Estimates for ideal, clean interfaces

With estimated r2SCAN+rVV10, we obtain for the Zr5Si3(10-11)/MgAu(110) interface an interface separation energy of 2.26 J/m². With estimated r2SCAN+rVV10, we obtain for Pm-3m ScPt3(111) on Fd-3m SrPd2(111) an interface separation energy of 2.89 J/m². With estimated r2SCAN+rVV10, we obtain for the YbIn(111)/CrB4(001) interface an interface separation energy of 2.75 J/m². Calculations on Pm-3m Sr3SnO(110) on Fm-3m DyH2(110) with estimated r2SCAN+rVV10 yield an interface separation energy of 0.86 J/m². Calculations on R32 Ni3S2(01-12) on F-43m SiGe(110) with estimated r2SCAN+rVV10 (remark: this method failed a lab check: work of separation) yield an interface separation energy of 2.8 J/m². Calculations on the Nb3B2(100)/Sc3InN(110) interface with estimated r2SCAN+rVV10 yield an interface separation energy of 3.39 J/m². With estimated r2SCAN+rVV10, we obtain for the Cu2ZnSnS4(001)/NaLuS2(10-14) interface an interface separation energy of 1.03 J/m². With estimated r2SCAN+rVV10, we obtain for the ZrMo2(100)/bcc W(110) interface an interface separation energy of 5.18 J/m². With estimated r2SCAN+rVV10, we obtain for the NiSb(10-11)/LaCuO2(01-12) interface (remark: this method failed a lab check: work of separation) an interface separation energy of 1.44 J/m². With estimated r2SCAN+rVV10, we obtain for P63/mmc Tl(10-10) on R-3 MgTiO3(01-12) (remark: this method failed a lab check: work of separation) an interface separation energy of 0.51 J/m². Calculations on P6/mmm SrPd5(11-21) on I4/mmm TiH2(101) with estimated r2SCAN+rVV10 yield an interface separation energy of 2.64 J/m². Calculations on the Y3TaO7(100)/ZnSnAs2(110) interface with estimated r2SCAN+rVV10 yield an interface separation energy of 0.71 J/m². Calculations on the PrB6(111)/ErMg(111) interface with estimated r2SCAN+rVV10 yield an interface separation energy of 2.34 J/m². With estimated r2SCAN+rVV10, we obtain for the Zr2InN(0001)/PbClF(001) interface (remark: this method failed a lab check: work of separation) an interface separation energy of 1.57 J/m². Calculations on the Pd7Se2(001)/Rb2S(110) interface with estimated r2SCAN+rVV10 (remark: this method failed a lab check: work of separation) yield an interface separation energy of 0.91 J/m². With estimated r2SCAN+rVV10, we obtain for the Ni3Si(110)/BaAgSb(10-10) interface (remark: this method failed a lab check: work of separation) an interface separation energy of 1.8 J/m².